Surrogate-model predictions

Q: What does surrogate r2SCAN+rVV10 give for P63/mmc InGaO3(0001) on F-43m BP(111)B?
A: The work of separation (WoS) is 1.84 J m⁻².

Task: estimate the surrogate r2SCAN+rVV10 result for trigonal Ta2C(0001) covered by L12 HfIr3(111).
Answer: work of separation (WoS) 6.1 J m⁻²

Q: What does surrogate r2SCAN+rVV10 give for cubic GaN(100) covered by orthorhombic Cu3Sn(001) (remark: this method failed a lab check: work of separation)?
A: The work of separation (WoS) is 2.59 J m⁻².

Task: estimate the surrogate r2SCAN+rVV10 result for I4/mcm CuAl2(110) on Fm-3m Co2MnSn(111).
Answer: work of separation (WoS) 3.97 J m⁻²

Q: What does surrogate r2SCAN+rVV10 give for orthorhombic Sr2In2O5(100) covered by cubic GeTe(100)?
A: The work of separation (WoS) is 1.79 J m⁻².

Task: estimate the surrogate r2SCAN+rVV10 result for delafossite PtCoO2(01-12) covered by hexagonal CuS(0001).
Answer: work of separation (WoS) 1.1 J m⁻²

Q: What does surrogate r2SCAN+rVV10 give for cubic LuPd(110) covered by cubic LaRu2(111)?
A: The work of separation (WoS) is 2.5 J m⁻².

Q: What does surrogate r2SCAN+rVV10 give for cubic C(100) covered by orthorhombic YGe3(010) (remark: this method failed a lab check: work of separation)?
A: The work of separation (WoS) is 4.66 J m⁻².

Task: estimate the surrogate r2SCAN+rVV10 result for cubic Co2MnSi(111) covered by α-Ti3SiC2(0001).
Answer: work of separation (WoS) 5.03 J m⁻²

Task: estimate the surrogate r2SCAN+rVV10 result for D022 NbGa3(001) covered by orthorhombic Pd7Se4(100).
Answer: work of separation (WoS) 2.57 J m⁻²

Task: estimate the surrogate r2SCAN+rVV10 result for monoclinic Ta6S(100) covered by tetragonal ZrH2(101).
Answer: work of separation (WoS) 2.56 J m⁻²

Task: estimate the surrogate r2SCAN+rVV10 result for cubic HfW2(111) covered by bcc Ta(110).
Answer: work of separation (WoS) 6.05 J m⁻²